HfGe/InAs(001) was studied in ML-r2SCAN meta-GGA, where its interfacial energy equals 0.5 J/m^2.
Within ML-r2SCAN meta-GGA, Ag₃Sn/CdTe(110) is found to have an interfacial energy of 0.5 J/m^2.
Within ML-r2SCAN meta-GGA, HfAl₃/6H-SiC(0001) is found to have an interfacial energy of 1.8 J/m^2.
ZrRuSi/6H-SiC(0001̄) was studied in ML-r2SCAN meta-GGA, where its interfacial energy equals 1.7 J/m^2.
YSi on O-terminated diamond(001) was studied in ML-r2SCAN meta-GGA, where its interfacial energy equals -4.6 J/m^2.
ScNiGa₂/Ge(110) was studied in ML-r2SCAN meta-GGA, where its interfacial energy equals 0.6 J/m^2.
Within ML-r2SCAN meta-GGA, WGe₂/ZnSe(001) is found to have an interfacial energy of 1.4 J/m^2.
Within ML-r2SCAN meta-GGA, FeGe/GaAs(001) is found to have an interfacial energy of 1.6 J/m^2.
Within ML-r2SCAN meta-GGA, TiAl₃/CdZnTe₂(110) is found to have an interfacial energy of 1.1 J/m^2.
Lu₃Si₅/β-Ga₂O₃(001) was studied in ML-r2SCAN meta-GGA, where its interfacial energy equals -2.9 J/m^2.
Within ML-r2SCAN meta-GGA, Au₂Pb/InGaAs₂(001) is found to have an interfacial energy of 0.4 J/m^2.
Within ML-r2SCAN meta-GGA, WIr/BAs(001) is found to have an interfacial energy of 1.5 J/m^2.
Within ML-r2SCAN meta-GGA, TaC/ZnTe(110) is found to have an interfacial energy of 1.4 J/m^2.
Within ML-r2SCAN meta-GGA, RhGa/CdZnTe₂(110) is found to have an interfacial energy of 1.0 J/m^2.
MnSi/Ga₂AsSb(110) was studied in ML-r2SCAN meta-GGA, where its interfacial energy equals 2.0 J/m^2.
NbIr/AlN(0001̄) was studied in ML-r2SCAN meta-GGA, where its interfacial energy equals 2.2 J/m^2.